Rough figures, taken from calculations and perturbed at random

Task: estimate the approximate HSE06 result for the S-Hf pair (S_{O}–Hf_{Ga}) in monoclinic Ga2O3.
Answer: binding energy (positive if they attract) (Hf_Ga(+1) + S_O(+2) → Hf_Ga–S_O(+3)) -0.85 eV

Task: estimate the approximate HSE06 result for the O-Cl pair (O_{S}–Cl_{S}) in 2H-WS2.
Answer: binding energy (positive if they attract) (Cl_S(0) + O_S(0) → Cl_S–O_S(0)) 0.25 eV

Task: estimate the approximate HSE06 result for the vacancy-B pair (V_{Be}–B_{Be}) in wurtzite BeO.
Answer: binding energy (positive if they attract) (Fermi level at the valence band's top) -0.25 eV

Q: What does approximate HSE06 give for W on Hf's site next to Zr on Hf's site in monoclinic HfO2 [P21/c] (remark: some electrons of W_Hf–Zr_Hf(-3) may be the host's own; some electrons of W_Hf(-3) may be the host's own)?
A: The binding energy (positive if they attract) (W_Hf(-3) + Zr_Hf(0) → W_Hf–Zr_Hf(-3)) is -0.04 eV.